Approximate values from a learned model for possibly hypothetical materials (not first-principles results):

Task: estimate the ML-r2SCAN meta-GGA result for the a-Al2O3–crystalline Nb3YN4 interface (remark: a learned potential made the glass; this method failed a lab check).
Answer: effective workfunction Φ_eff 3.67 eV

Task: estimate the ML-r2SCAN meta-GGA result for the a-Al2O3–Pt3Ga interface (remark: a learned potential made the glass; this method failed a lab check).
Answer: effective workfunction Φ_eff 5.01 eV

Task: estimate the ML-r2SCAN meta-GGA result for the a-ZrO2–crystalline Hf3W interface, interfacial oxygen 2 nm⁻² (remark: a learned potential made the glass; this method failed a lab check).
Answer: effective workfunction Φ_eff 3.58 eV

Task: estimate the ML-r2SCAN meta-GGA result for the a-HfSiO4–largely disordered La3Mg interface (remark: a learned potential made the glass; this method failed a lab check).
Answer: effective workfunction Φ_eff 3.61 eV